compound  space group  case  theory  result
Na3YNb2O8  P-3m1  -  ML-r2SCAN  atomisation energy per atom including spin-orbit effects 5.9 eV atom⁻¹
NaLa2OsO6  P2_12_12_1  -  ML-r2SCAN shifted to the HSE06 gap  birefringence Δn at long wavelengths 0.05
MgB2H8O8  I2_12_12_1  -  ML-r2SCAN+rVV10 and r2SCAN  strongest infrared line wavenumber 3554 1/cm
hexagonal lead iodide (0001) [4H polytype] with a trigonal hafnium disulfide (0001) overlayer, coincidence cell 2  -  -  ML-r2SCAN+rVV10 with HSE06 band edges  conduction band step from PbI2 to HfS2 -0.6 eV
MnCoAs6  C2/m  -  ML-r2SCAN  current spin polarization -27 %
Sr5La2  C2/m  -  ML-r2SCAN  elastic stiffness constant C11 26 GPa
AgCd2GaO4  I-42m  -  ML-r2SCAN  phonon free energy at 200 K 28 meV/atom
Ba3Y2Ge3O12  Ia-3d  -  ML-r2SCAN  phonon free energy at 50 K 61 meV/atom
Na8SiP4  Fd-3m  -  ML-r2SCAN  phonon free energy at 298 K -14 meV/atom
Na7SrLuO6  Amm2  -  ML-r2SCAN  modulus of elasticity 91 GPa
ScLa5Al2  P4/mmm  -  ML-r2SCAN  net magnetic moment μ 0.00 μB/atom
SrYSbBr6  P-31c  -  ML-r2SCAN+rVV10  hole effective mass in the ab plane 3 mₑ
BiGeMn3  P-31m  temp. 300 K  ML-r2SCAN+rVV10  phonon thermal diffusivity 0.8 mm²/s
RbNa3Nb2SbAsO12  C2/m  -  ML-r2SCAN  V/N 13 Å³/atom
Y3TiCu2Rh7  Pmmm  -  ML-r2SCAN  imaginary part of the interband dielectric function at 2 eV 24
C6H8Te2O2  P2_1/c  -  ML-r2SCAN+rVV10 shifted to the HSE06 gap  estimated absorption onset relative to the band gap 0.12 eV
HfZr2Ge4Pt2  C2/m  -  ML-r2SCAN  reflectance dip wavelength 516 nm
Mn4CrGeCN  Pmm2  -  ML-r2SCAN  imaginary part of the dielectric function at 633 nm 21
SrAg2Au  I4/mmm  -  ML-r2SCAN  compressional wave velocity 2.9 km/s
Cd2V3O8  Pc  -  ML-r2SCAN+U  elastic stiffness constant C33 218 GPa
Mn3BeSn4I16  Pmc2_1  -  ML-r2SCAN+U+rVV10 shifted to the HSE06 gap  birefringence Δn at long wavelengths 0.09
Sc2CoIrO6  P21/c  -  ML-r2SCAN+U  first-order pressure coefficient of the electronic gap 0 meV/GPa
YInF6  Fm-3m  -  ML-r2SCAN+U shifted to the HSE06 gap  Abbe number 89
PbDy2Te4  Pnma  -  ML-r2SCAN+rVV10 shifted to the HSE06 gap  theoretical maximum power conversion efficiency of a 0.5 μm thick solar cell from direct absorption 17 %